According to ML-DFT-r2SCAN, the (101) surface of Li3Na2Ge5 (Ibam) has a work function Φ of 3.5 eV.